Every entry in this file is a machine-learned estimate of what the listed functional would return, not a calculated or measured result. Some random noise has been added.

Result for vanadium at an interstitial site paired with a F-on-O substitution in rutile TiO₂ (P4₂/mnm, tetragonal), surrogate HSE level, complex binding energy (energy cost of separating the pair) for neutral defects: about -0.7 eV.
With surrogate HSE, the binding energy of the complex (isolated defects minus complex) for neutral defects for a pair made of a Pd substitutional on Ge and a Ge monovacancy (Pd(Ge)–V(Ge)) in α-quartz germanium dioxide (P3₁21) is about 3.59 eV.
The predicted E_bind (neutral defects, positive = bound) for a nearest-neighbor Pd_Ga–Te_O pair in beta-Ga2O3, using surrogate HSE, is 1.2 eV.
The surrogate HSE prediction for the E_bind (positive = bound) for neutral defects of a lanthanum–silver defect pair (La_B–Ag_i) in cubic boron arsenide (F-43m) is 1.71 eV.
If you need the binding energy (positive if they attract) (between neutral defects) for Cd on Hf's site next to interstitial N in monoclinic HfO2 (P21/c), surrogate HSE gives 2.0 eV.
In this work, the binding energy (positive if they attract) (between neutral defects) for a complex of a Re dopant on a Ga site and a Bi dopant on an O site in beta-Ga$_{2}$O$_{3}$ (C2/m, No. 12) at the surrogate HSE level is -0.8 eV.
For a system consisting of Br$_\text{O}$–Pt$_\text{Ti}$ in anatase (titanium(IV) oxide), the surrogate HSE pairing energy (neutral pair from neutral constituents, energy cost of separating the pair) is 3.1 eV.
Surrogate HSE | the Sc-Li pair (Sc_{i}–Li_{i}) in cubic gallium(III) arsenide | Eb (> 0 is attractive) for neutral defects | 0.68 eV
The surrogate HSE number for the association energy (positive if bound) for neutral defects of Ti on Zn's site next to interstitial Li in wurtzite ZnO (P63mc) is about 0.2 eV.
Q: What is the surrogate HSE neutral complex binding energy for the nearest-neighbour configuration of one H atom in place of a host S atom and substitutional Au on the Mo site in monolayer MoS2? A: about 1.6 eV.
This section concerns substitutional Nb on the B site adjacent to the W interstitial in BN (F-43m, no. 216), whose binding energy (positive = bound) for neutral defects in surrogate HSE is about 1.3 eV.
According to surrogate HSE, the binding energy of the complex (neutral defects, isolated defects minus complex) for a complex of a Si dopant on an O site and a Be dopant on a Ti site in anatase (titania) equals 3.21 eV.
For a vacancy of Sr next to Cd on Sr's site in tetragonal SrTiO3 (I4/mcm), the pair binding energy (neutral pair from neutral constituents, energy released on pairing) expected from surrogate HSE is about -0.3 eV.
According to surrogate HSE, the binding energy Eb for neutral pair from neutral constituents (energy cost of separating the pair) for the (Sc_{Ca}–C_{F}) defect complex in cubic calcium fluoride equals 4.6 eV.
